Estimates for ideal, clean interfaces

- BaCO3(100) (Pnma) with a VIr3(111) (Pm-3m) overlayer: estimated r2SCAN+rVV10 (remark: this method failed a lab check: work of separation) work of separation 0.9 J/m²
- CsICl2(10-11) (R-3m) with a NbRu(101) (P4/mmm) overlayer: estimated r2SCAN+rVV10 (remark: this method failed a lab check: work of separation) work of separation 2.32 J/m²
- Be(0001) bonded to Ti-ended PbTiO3(100): estimated r2SCAN+rVV10 (remark: this method failed a lab check: a work of adhesion's change between two substrates) work of separation 1.18 J/m²
- Al3Sc(111) bonded to Mo-ended SrMoO3(001): estimated r2SCAN+rVV10 (remark: this method has passed no lab check, and failed one on pairs that react) work of separation 2.23 J/m²
- I4/mmm Pa(110) on Pm-3m CoGa(110): estimated r2SCAN+rVV10 work of separation 4.04 J/m²
- TiRe(111) (Pm-3m) with a Mo(111) (Im-3m) overlayer: estimated r2SCAN+rVV10 work of separation 8.06 J/m²
- Pnma K2SO4(001) on I41/amd ThCl4(100): estimated r2SCAN+rVV10 work of separation 0.17 J/m²
- Ca2Ge(001) (Pnma) with a TaN(10-10) (P-6m2) overlayer: estimated r2SCAN+rVV10 (remark: this method failed a lab check: work of separation) work of separation 1.37 J/m²
- InP(111)A (F-43m) with a TaO2(110) (P42/mnm) overlayer: estimated r2SCAN+rVV10 (remark: this method failed a lab check: work of separation) work of separation 1.51 J/m²
- Ti3Al(20-21) (P63/mmc) with a Pt2Si(112) (I4/mmm) overlayer: estimated r2SCAN+rVV10 work of separation 4.03 J/m²
- Pm-3m RuAl(100) on Ibam SiS2(010): estimated r2SCAN+rVV10 (remark: this method failed a lab check: work of separation) work of separation 2.92 J/m²
- Sr2Ta2O7(010) (Cmcm) with a SrMnO3(100) (Pm-3m) overlayer: estimated r2SCAN+rVV10 work of separation 1.33 J/m²
- Sc(0001) on CaO(110) (rock salt structure): estimated r2SCAN+rVV10 (remark: this method failed a lab check: a work of adhesion's change between two substrates) work of separation 1.86 J/m²
- PdSi(111) (Pnma) with a Ru(10-11) (P63/mmc) overlayer: estimated r2SCAN+rVV10 work of separation 4.47 J/m²
- ZrCoBi(100) (F-43m) with a Co(110) (Fm-3m) overlayer: estimated r2SCAN+rVV10 (remark: this method failed a lab check: work of separation) work of separation 2.94 J/m²
- YPt3(110) (Pm-3m) with a V2GaC(10-10) (P63/mmc) overlayer: estimated r2SCAN+rVV10 work of separation 3.15 J/m²
- NbBO4(110) (I41/amd) with a PtTe(0001) (R-3m) overlayer: estimated r2SCAN+rVV10 (remark: this method failed a lab check: work of separation) work of separation 0.26 J/m²
- ZnSe(110) (F-43m) with a SnSe(100) (Pnma) overlayer: estimated r2SCAN+rVV10 work of separation 0.31 J/m²
- Fm-3m Ni(110) on P42/mnm MoO2(100): estimated r2SCAN+rVV10 work of separation 1.64 J/m²
- HfGe2(010) (Cmcm) with a NiSb(10-11) (P63/mmc) overlayer: estimated r2SCAN+rVV10 work of separation 2.74 J/m²
- Ge(110) (Fd-3m) with a TlBiS2(01-12) (R-3m) overlayer: estimated r2SCAN+rVV10 work of separation 1.04 J/m²
- SrSiO3(10-1) (C2/c) with a Ni2B(110) (I4/mcm) overlayer: estimated r2SCAN+rVV10 (remark: this method failed a lab check: work of separation) work of separation 0.97 J/m²
- MgTi2O5(001) (Cmcm) with a Nb5Ge3(110) (I4/mcm) overlayer: estimated r2SCAN+rVV10 (remark: this method failed a lab check: work of separation) work of separation 1.96 J/m²
- ScPd3(100) (Pm-3m) with a Co2Al9(001) (P21/c) overlayer: estimated r2SCAN+rVV10 work of separation 5.09 J/m²
- Bi(0001) bonded to NaTaO3(010): estimated r2SCAN+rVV10 (remark: this method failed a lab check: a work of adhesion's change between two substrates) work of separation 0.33 J/m²
- MgB4(100) (Pnma) with a PbSe(111) (Fm-3m) overlayer: estimated r2SCAN+rVV10 work of separation 0.85 J/m²
- SrZnO2(001) (Pnma) with a NiSi2(111) (Fm-3m) overlayer: estimated r2SCAN+rVV10 (remark: this method failed a lab check: work of separation) work of separation 1.82 J/m²
- Fm-3m Ag(100) on Fm-3m CdF2(111): estimated r2SCAN+rVV10 (remark: this method failed a lab check: work of separation) work of separation 0.71 J/m²
- Ga(100) (Cmce) with a WSi2(001) (I4/mmm) overlayer: estimated r2SCAN+rVV10 work of separation 1.94 J/m²
- P63/mcm Ti5Si3(10-10) on Fd-3m ZrW2(100): estimated r2SCAN+rVV10 work of separation 4.37 J/m²
- Fm-3m Li2O(111) on F-43m CdSe(111)A: estimated r2SCAN+rVV10 work of separation 0.45 J/m²
- MoSe2(0001) (P63/mmc) with a KBiS2(11-20) (R-3m) overlayer: estimated r2SCAN+rVV10 work of separation 0.32 J/m²